Machine-learning estimates, not calculations

crystal, space group, case, method, remark, result
α-Al2O3, R-3c, In on Al's site next to Zr on Al's site, ML-estimated HSE06, shallow levels aren't counted, energy of the -1/-2 transition above the valence band top 7.73 eV
m-ZrO2, -, "complex of scandium in place of one zirconium atom and an extra, interstitial oxygen atom", surrogate HSE06, -, E_B (neutral) 0.9 eV
wurtzite AlN, -, Si on Al's site next to interstitial Fe, ML-predicted HSE06, shallow levels aren't counted, +1/-1 ionization level above the VBM 5.02 eV
zinc-blende BN, -, N monovacancy next to interstitial Mn, surrogate HSE06, -, binding energy (attraction positive) for v_N(+1) + Mn_i(+2) → v_N–Mn_i(+3) 0.45 eV